## Ir2S3 in No. 148, (21-34)-oriented surface, from the bulk band edges
ML-DFT-HSE06 results
valence band maximum below the vacuum level: 5.79 eV

## BeO in No. 205, (100)-oriented surface
ML-DFT-r2SCAN results
valence band maximum below the vacuum level: 7.06 eV

## PdSb/c-BN (001) contact
ML-DFT-r2SCAN results
interface energy E_int: 4.96 J/m²

## Ba6Sc2W3O18 in No. 166
ML-DD-RSH-CAM with spin-orbit coupling results
predicted E_gap: 5.20 eV

## RbCu3P3O8F6 in No. 15
ML-r2SCAN+U results
predicted E_gap: 2.42 eV

## ordered Ga0.5Al0.5 in No. 141, migration of the gallium vacancy, path: the easiest
ML-r2SCAN on a learned potential's paths results
migration barrier: 0.41 eV

## AgCrSnS4 in No. 82
ML-DFT-HSE06 results
high-frequency dielectric constant: 6.77

## a-InAlZr (atomic ratio In:Al:Zr = 37:35:28)
ML-r2SCAN with HSE06's shift results
remark: a learned potential made the glass; this method failed a lab check
predicted optical band gap Eg from the Tauc plot: 2.16 eV